Machine-learning estimates for possibly hypothetical materials (not simulated directly):

With ML-HSE06, we obtain for PoSe<sub>2</sub> (P4<sub>3</sub>2<sub>1</sub>2) a predicted band-gap energy of 1.19 eV. With ML-HSE06, we obtain for F<sub>3</sub>Pb (Fm-3m) a predicted band-gap energy of 3.10 eV. With ML-GW (G0W0@HSE06), we obtain for HfO<sub>8</sub>Ti<sub>3</sub>V (Cmcm) a predicted band-gap energy of 1.42 eV. Calculations on As<sub>4</sub>Cr<sub>3</sub>O<sub>19</sub> (Pmn2<sub>1</sub>) with ML-evGW0 yield a predicted band-gap energy of 4.55 eV. Calculations on Hf<sub>3</sub>O<sub>12</sub>Y<sub>4</sub> (P-1) with ML-HSE06 yield a predicted band-gap energy of 6.20 eV. Calculations on O<sub>6</sub>SiTi<sub>3</sub> (P6<sub>3</sub>/m) with ML-HSE06 yield a predicted band-gap energy of 1.44 eV. With ML-HSE06, we obtain for Be<sub>3</sub>MgSTe<sub>5</sub> (C2/c) a predicted band-gap energy of 1.51 eV. Calculations on LaMnP<sub>6</sub>Zr<sub>3</sub> (C2/c) with ML-HSE06 yield a predicted band-gap energy of 0.00 eV. With ML-HSE06, we obtain for Hf3TeO8 (Cm) a predicted band-gap energy of 4.49 eV. With ML-HSE06, we obtain for K2NpMnNiS5 (Cmcm) a predicted band-gap energy of 0.77 eV. With ML-HSEsol, we obtain for CaMo<sub>2</sub>S<sub>6</sub>Tm<sub>2</sub> (P2<sub>1</sub>) (remark: 4f levels left out) a predicted band-gap energy of 1.77 eV. With ML-HSE06, we obtain for Sr2V3CuTe18 (C2/m) a predicted band-gap energy of 0.37 eV. Calculations on C<sub>6</sub>H<sub>14</sub>N<sub>8</sub>NiO<sub>2</sub> (P2<sub>1</sub>/c) with ML-HSE06 yield a predicted band-gap energy of 4.28 eV. Calculations on Mg16Be7SnSe8S16 (Pm) with ML-DD-RSH-CAM with spin-orbit coupling yield a predicted band-gap energy of 2.85 eV. With ML-HSE06, we obtain for CFNb (C2/m) a predicted band-gap energy of 0.08 eV. Calculations on ClN<sub>3</sub>Rb<sub>2</sub> (P4/mbm) with ML-HSE06 yield a predicted band-gap energy of 5.47 eV. Calculations on CF<sub>4</sub>Gd<sub>3</sub>KN<sub>5</sub> (Cmme) with ML-HSE06 yield a predicted band-gap energy of 2.14 eV. With ML-HSE06, we obtain for Lu(SeO3)F (P-1) a predicted band-gap energy of 5.76 eV. With ML-HSE06, we obtain for KO<sub>5</sub>PdRbTe (P-1) a predicted band-gap energy of 3.63 eV. Calculations on Rb5Sb3F14 (Cccm) with ML-HSE06 yield a predicted band-gap energy of 5.78 eV. With ML-HSE06, we obtain for Ga<sub>11</sub>Ir<sub>2</sub>Mg<sub>8</sub>Sn<sub>2</sub> (P2/m) a predicted band-gap energy of 0.00 eV. With ML-HSE06, we obtain for sulfur difluoride (C2/c) a predicted band-gap energy of 3.78 eV. With ML-HSE06, we obtain for LaO<sub>6</sub>SbZr (Pna2<sub>1</sub>) a predicted band-gap energy of 5.24 eV. With ML-HSE06, we obtain for La<sub>8</sub>SSe<sub>7</sub>SiSr (P4/mmm) a predicted band-gap energy of 0.00 eV. With ML-HSE06, we obtain for B<sub>2</sub>BaGaIO<sub>12</sub>Tl<sub>2</sub> (I-4) a predicted band-gap energy of 2.36 eV. With ML-HSE06, we obtain for AsSiTe<sub>3</sub> (R-3) a predicted band-gap energy of 1.09 eV. Calculations on K8Li8Pb7SnF48 (P312) with ML-PBE0 yield a predicted band-gap energy of 6.57 eV. With ML-HSE06, we obtain for In<sub>2</sub>Mg<sub>3</sub>SnTc (Pm-3m) a predicted band-gap energy of 0.00 eV. With ML-HSE06, we obtain for TlTi2Br7 (P2/c) a predicted band-gap energy of 2.47 eV. Calculations on Sr2InAlO5 (Cmc21) with ML-HSE06 yield a predicted band-gap energy of 4.37 eV. With ML-DD-r2SCANH with spin-orbit coupling, we obtain for MnO<sub>3</sub>Po (P4<sub>2</sub>/mnm) a predicted band-gap energy of 2.22 eV. With ML-HSE06, we obtain for AsKSr<sub>3</sub>Te<sub>6</sub>Y<sub>2</sub> (P-3m1) a predicted band-gap energy of 0.92 eV.